Estimated by a model fitted to DFT

ML-predicted r²SCAN+rVV10 predicts that cubic YB<sub>12</sub> (111) on a hexagonal ZrNi<sub>3</sub> (0001) substrate has an interfacial work of separation of 5.4 J/m2.
ML-predicted r²SCAN+rVV10 gives β-TeO<sub>3</sub> (11-20) on a cubic Si (111) substrate an interfacial work of separation of 4.5 J/m2.
ML-predicted r²SCAN+rVV10 gives rhombohedral CuGaO<sub>2</sub> (01-12) on an orthorhombic Na<sub>2</sub>PtO<sub>2</sub> (001) substrate an interfacial work of separation of 0.8 J/m2.
ML-predicted r²SCAN+rVV10 gives Pm-3m SrHg(100) on Cmc21 BaMgF4(010) (remark: this method failed a lab check: work of separation) an interfacial work of separation of 0.7 J/m2.
ML-predicted r²SCAN+rVV10 predicts that orthorhombic NiSi (001) on a bcc Nb (100) substrate has an interfacial work of separation of 4.4 J/m2.
ML-predicted r²SCAN+rVV10 predicts that fcc Ni (111) on a trigonal PtSe<sub>2</sub> (0001) substrate has an interfacial work of separation of 1.9 J/m2.
ML-predicted r²SCAN+rVV10 gives delafossite PtCoO<sub>2</sub> (01-12) on a hexagonal GaN (0001)A substrate (remark: this method failed a lab check: work of separation) an interfacial work of separation of 2.1 J/m2.
ML-predicted r²SCAN+rVV10 gives Pm-3m NiAl(111) on R-3 Ba2BiSbO6(0001) (remark: this method failed a lab check: work of separation) an interfacial work of separation of 1.2 J/m2.
ML-predicted r²SCAN+rVV10 gives antifluorite Rh<sub>2</sub>P (100) on a cubic NaCl (110) substrate (remark: this method failed a lab check: work of separation) an interfacial work of separation of 0.9 J/m2.
ML-predicted r²SCAN+rVV10 predicts that orthorhombic Cu<sub>2</sub>SnTe<sub>3</sub> (121) on a cubic ThN (100) substrate has an interfacial work of separation of 1.6 J/m2.
ML-predicted r²SCAN+rVV10 gives C40 TaGe<sub>2</sub> (10-11) on a rock-salt NdN (100) substrate (remark: this method failed a lab check: work of separation) an interfacial work of separation of 1.9 J/m2.
ML-predicted r²SCAN+rVV10 gives hexagonal Hf (0001) on a hexagonal SrPd<sub>5</sub> (10-10) substrate an interfacial work of separation of 5 J/m2.
ML-predicted r²SCAN+rVV10 gives bcc Nb (100) on a zircon-type HfSiO<sub>4</sub> (100) substrate (remark: this method failed a lab check: work of separation) an interfacial work of separation of 1.5 J/m2.
ML-predicted r²SCAN+rVV10 gives Pm-3m NdCd(110) on Fm-3m Rh2P(111) an interfacial work of separation of 2.9 J/m2.
ML-predicted r²SCAN+rVV10 predicts that orthorhombic PtGe (011) on a bcc W (110) substrate has an interfacial work of separation of 3.5 J/m2.
ML-predicted r²SCAN+rVV10 gives monoclinic MgV<sub>2</sub>O<sub>6</sub> (10-1) on a tetragonal ZnF<sub>2</sub> (110) substrate an interfacial work of separation of 0.7 J/m2.
ML-predicted r²SCAN+rVV10 gives the Ru (0001)/BN (110) (zinc blende type) interface (remark: this method failed its lab check) an interfacial work of separation of 2.1 J/m2.
ML-predicted r²SCAN+rVV10 predicts that Pm-3n V3Si(100) on Pm-3m ScAl3(100) has an interfacial work of separation of 3.5 J/m2.
ML-predicted r²SCAN+rVV10 gives tetragonal Ti<sub>5</sub>Te<sub>4</sub> (100) on a cubic LaCd (100) substrate an interfacial work of separation of 1.3 J/m2.
ML-predicted r²SCAN+rVV10 predicts that B2 TiTc (100) on a CrB-type TaB (111) substrate has an interfacial work of separation of 5.6 J/m2.
ML-predicted r²SCAN+rVV10 gives P42/nmc Nb4O5(101) on I41md TaAs(001) an interfacial work of separation of 3.1 J/m2.
ML-predicted r²SCAN+rVV10 predicts that I4/mmm Hf3Te2(001) on F-43m ZnS(110) (remark: this method failed a lab check: work of separation) has an interfacial work of separation of 0.3 J/m2.
ML-predicted r²SCAN+rVV10 gives cubic CsBr (100) on a cubic TiNiSn (110) substrate an interfacial work of separation of 0.8 J/m2.
ML-predicted r²SCAN+rVV10 gives cubic BaNbO<sub>3</sub> (111) on an α-Pa (101) substrate an interfacial work of separation of 3.1 J/m2.
ML-predicted r²SCAN+rVV10 gives tetragonal NbPd<sub>3</sub> (112) on a SiO<sub>2</sub> (101) [P4<sub>1</sub>2<sub>1</sub>2] substrate (remark: this method failed a lab check: work of separation) an interfacial work of separation of 2.7 J/m2.
ML-predicted r²SCAN+rVV10 predicts that C49 ZrSi<sub>2</sub> (021) on a TiSi<sub>2</sub> (010) [Cmcm] substrate has an interfacial work of separation of 2.7 J/m2.
ML-predicted r²SCAN+rVV10 predicts that orthorhombic CrB (010) on a cubic SrF<sub>2</sub> (111) substrate (remark: this method failed a lab check: work of separation) has an interfacial work of separation of 0.7 J/m2.
ML-predicted r²SCAN+rVV10 gives Cmcm TaB(010) on Pc Ag2ZnSiS4(010) (remark: this method failed a lab check: work of separation) an interfacial work of separation of 2.5 J/m2.
ML-predicted r²SCAN+rVV10 gives hexagonal LaCu<sub>2</sub> (10-11) on a tetragonal TaMoN (001) substrate an interfacial work of separation of 1.7 J/m2.
ML-predicted r²SCAN+rVV10 predicts that cubic YIr<sub>2</sub> (100) on a cubic ZrMo<sub>2</sub> (110) substrate has an interfacial work of separation of 4.5 J/m2.
ML-predicted r²SCAN+rVV10 gives Fm-3m Au(111) on P4/nmm BiOBr(001) (remark: this method failed a lab check: work of separation) an interfacial work of separation of 0.4 J/m2.
ML-predicted r²SCAN+rVV10 gives cubic YMg (110) on a β′-TaRu (101) substrate an interfacial work of separation of 3.2 J/m2.